| compound | space group | case | method | remark | result |
|---|---|---|---|---|---|
| La0.5Bi0.5Al0.25Sc0.75O3/BaTiO3 on SrSnO3(001) | - | - | an ML model of a dielectric-dependent hybrid + SOC | this method failed a lab check | VBO (first layer − the second layer) 0.56 eV |
| CaZrZn2 | Pnma | - | ML-r2SCAN meta-GGA | - | predicted band gap 0.00 eV |
| orthorhombic Ti₈Si | Cmmm, orthorhombic | - | ML-r2SCAN, quasi-harmonic to first order | - | r2SCAN-calculated average linear thermal expansivity at room temperature 8.5 10⁻⁶/K |
| Hf₀.₉Dy₀.₁O₁.₉₅/Ge gate stack | - | - | ML-r2SCAN with hybrid band edges | a learned potential made the glass; this method failed a lab check; 4f levels left out | CBO (insulator − the semiconductor) 2.72 eV |
| Zr4PdGa | P4/mcc | - | ML-r2SCAN, from the Fermi surface | - | average unscreened plasma frequency 2.67 eV |
| monoclinic BaAsO₃F (100) | P2₁/c, monoclinic | from the bulk band edges | ML-r2SCAN meta-GGA | - | ionization energy 6.28 eV |
| ScWB2 | I41md | - | ML-r2SCAN meta-GGA | - | formation energy per atom -0.58 eV/atom |
| Pt(111) contact to monolayer MoSi₂N₄ | - | - | ML-r2SCAN+rVV10 | - | unrelaxed separation energy per unit area 0.55 J m-2 |